{"compound": "triclinic Ti7Ga14B8O36", "space_group": "P-1", "system": "pair of Ga_Ti and Ti_Ga antisite defects, charge: 0", "method": "ML-r2SCAN meta-GGA", "energy to exchange two nearby atoms [eV]": 1.63}
{"compound": "MgCN2", "space_group": "Cmcm", "system": "C and Mg on each other's sites, charge: 0", "method": "ML-r2SCAN meta-GGA", "energy to exchange two nearby atoms [eV]": 5.74}
{"compound": "hexagonal Y3AgSnS7", "space_group": "P63", "system": "pair of Sn_Y and Y_Sn antisite defects, charge: 0", "method": "ML-r2SCAN meta-GGA", "energy to exchange two nearby atoms [eV]": 1.72}
{"compound": "triclinic CsSnS3", "space_group": "P-1", "system": "pair of Sn_Cs and Cs_Sn antisite defects, charge: 0", "method": "ML-r2SCAN meta-GGA", "energy to exchange two nearby atoms [eV]": 2.83}
{"compound": "cubic AlAs", "space_group": "F-43m", "system": "pair of As_Al and Al_As antisite defects, charge: 0", "method": "ML-r2SCAN+rVV10", "energy to exchange two nearby atoms [eV]": 3.37}
{"compound": "orthorhombic CaGeO3", "space_group": "Pnma", "system": "pair of Ca_Ge and Ge_Ca antisite defects, charge: 0", "method": "ML-r2SCAN meta-GGA", "energy to exchange two nearby atoms [eV]": 4.63}
{"compound": "La5Ce7Mg2Al2", "space_group": "I4/mmm", "system": "Al and La on each other's sites, charge: 0", "method": "ML-r2SCAN meta-GGA", "energy to exchange two nearby atoms [eV]": 0.67}
{"compound": "hexagonal EuTl3", "space_group": "P63/mmc", "system": "pair of Eu_Tl and Tl_Eu antisite defects, charge: 0", "method": "ML-r2SCAN meta-GGA", "energy to exchange two nearby atoms [eV]": 0.96}